Approximate values: calculated results with some random noise added.

The approximate HSE06 functional places the binding energy (positive if they attract) (between neutral defects) for Ga on a lattice site paired with P on a lattice site in Si (elemental silicon) at about 1.45 eV.
[approximate r²SCAN] The transition level above valence band (+2/+1) for a substitutional Lu impurity at the Hf site paired with the Cu interstitial in m-hafnium(IV) oxide is about 0.96 eV.
Result for a Σ5(310) grain boundary in Cu (structure 2) with C at interstitial site 2, approximate r2SCAN (VASP, on a learned potential's structure, cutoff ev: 450, mesh ang: 32) level, segregation energy per defect: 0.20 eV.
In approximate HSE06, the binding energy (positive if they attract) (between neutral defects) associated with a substitutional Al impurity at the Ge site paired with a substitutional Si impurity at the Ge site in alpha-quartz germanium(IV) oxide is about -0.11 eV.
Based on approximate r2SCAN+rVV10 with HSE06 band edges, the valence offset (film less substrate) for zirconia(100) (Pca2_1)/barium hexafluorogermanate (10-10) (R-3m) is estimated at 2.86 eV.
In approximate r²SCAN, the segregation energy (from the interior of GaAs) associated with the In0.25Ga0.75As/GaAs(001) heterostructure with an interfacial As atom replaced by S (0.78 x 10^14 cm^-2) is about -0.18 eV.
We report the approximate HSE06 partition energy (inside In0.25Ga0.75As less inside GaAs) for the Zn-on-Ga or Zn-on-In substitutional defect at the interface of In0.25Ga0.75As on (001) GaAs (1.56 x 10^14 cm^-2) as -0.14 eV.
The value we adopt for the approximate HSE06 binding energy (positive if they attract) (between neutral defects) of a substitutional Si impurity at the B site paired with a substitutional Si impurity at the B site in hexagonal boron nitride is 1.5 eV.
With the approximate PBE0 functional, the transition level above valence band (-1/-2) for a substitutional Hf impurity at the Si site paired with a vacant N site in β-trisilicon tetranitride works out to 5.40 eV.
In this work, the transition level above valence band (+1/0) for a substitutional Ca impurity at the Ga site paired with a substitutional S impurity at the N site in GaN (gallium mononitride) at the approximate r²SCAN level is -0.48 eV.
Turning to S_i diffusion in BN (boron nitride) (F-43m, zinc-blende, charge state +2, unpaired electrons: 2) (remark: If the spin changes on the way, to 0 unpaired electrons, the barrier in r2SCAN could be as low as 4.10 eV; If the spin changes on the way, to 0 unpaired electrons, the barrier in HSE06 could be as low as 4.08 eV), the approximate HSE06 migration barrier (in all three dimensions) amounts to 4.8 eV.
Turning to a substitutional Al impurity at the Hf site paired with a substitutional Mg impurity at the Hf site in HfZrO4 (hafnium zirconate) (Pc, ordered alloy phase) (remark: the host may rearrange around Al_Hf–Mg_Hf(-1)), the approximate PBE0 transition level above valence band (-1/-3) amounts to about 2.53 eV.
The table lists the approximate HSE06 segregation energy (from the interior of Al0.5Ga0.5As) for In in place of Al or Ga at the interface of Al0.5Ga0.5As on GaAs(001) (1.56×10¹⁴ per cm²) as about -0.04 eV.
